Surrogate-model predictions

| compound | space group | system | functional | remark | result |
|---|---|---|---|---|---|
| 2H-molybdenum(IV) sulfide | P6<sub>3</sub>/mmc, hexagonal | (O<sub>i</sub> + v<sub>Mo</sub>) complex | ML-HSE | shallow levels aren't counted | transition level above valence band (0/-1) 0.4 eV |
| monoclinic HfO2 | P21/c | As on Hf's site next to Ca on Hf's site | ML-HSE | shallow levels aren't counted | transition level above valence band (+1/-1) 1.16 eV |
| cubic Sc2O3 | Ia-3 | Ga on O's site next to S on O's site | ML-HSE | shallow levels aren't counted | transition level above valence band (0/-1) 3.56 eV |
| 4H-carborundum | - | (Au<sub>C</sub> + Al<sub>C</sub>) complex | ML-HSE | shallow levels aren't counted | transition level above valence band (+2/+1) 0.61 eV |
| sapphire (aluminium oxide) | - | (Li<sub>i</sub> + Fe<sub>Al</sub>) complex | ML-estimated HSE | shallow levels aren't counted | transition level above valence band (-1/-2) 8.04 eV |
| quartz (silicon(IV) oxide) | P3<sub>2</sub>21, trigonal | (H<sub>i</sub> + As<sub>O</sub>) complex | ML-estimated HSE | shallow levels aren't counted | transition level above valence band (0/-2) 6.9 eV |
| C | Fd-3m | Cl on C's site next to Si on C's site | ML-predicted HSE | shallow levels aren't counted | transition level above valence band (0/-1) 4.28 eV |
| beta-gallia | - | (Ni<sub>i</sub> + Re<sub>Ga</sub>) complex | ML-estimated HSE | shallow levels aren't counted | transition level above valence band (+4/+3) 1.73 eV |
| diamond-cubic germanium | Fd-3m, cubic | (Mn<sub>i</sub> + N<sub>Ge</sub>) complex | ML-predicted HSE | shallow levels aren't counted | transition level above valence band (+1/0) 0.27 eV |
| beta-trisilicon tetranitride | P6<sub>3</sub>/m, hexagonal | (K<sub>i</sub> + B<sub>Si</sub>) complex | ML-HSE | shallow levels aren't counted | transition level above valence band (0/-2) 5.44 eV |
| wurtzite aluminium nitride | - | (Na<sub>Al</sub> + Be<sub>Al</sub>) complex | ML-HSE | shallow levels aren't counted | transition level above valence band (-1/-2) 1.75 eV |
| bixbyite indium sesquioxide | - | (v<sub>In</sub> + Zn<sub>In</sub>) complex | ML-HSE | shallow levels aren't counted | transition level above valence band (+2/+1) 0.48 eV |